Estimated by a model fitted to DFT

CoSn2 (110)/Hf2Si (001) stack by estimated r2SCAN+rVV10 -> work of separation 3.52 J/m²
TiSi2 (010) [Fddd]/LaCu2 (0001) stack by estimated r2SCAN+rVV10 -> work of separation 2.92 J/m²
R-3 Te4O9(0001) on Fm-3m Rb2S(111) by estimated r2SCAN+rVV10 -> work of separation 0.61 J/m²
FeSn (20-21)/Nb5N6 (10-10) stack by estimated r2SCAN+rVV10 -> work of separation 2.53 J/m²
I4/mcm V5Si3(100) on Im-3m Ta(100) by estimated r2SCAN+rVV10 -> work of separation 5.76 J/m²
Sr2NI (0001)/CaCd2Sb2 (0001) stack by estimated r2SCAN+rVV10 -> work of separation 0.21 J/m²
Zr (10-10)/Sn (100) stack by estimated r2SCAN+rVV10 -> work of separation 2.82 J/m²
HfSi2 (010)/AgCl (100) stack by estimated r2SCAN+rVV10 (remark: this method failed a lab check: work of separation) -> work of separation 1.88 J/m²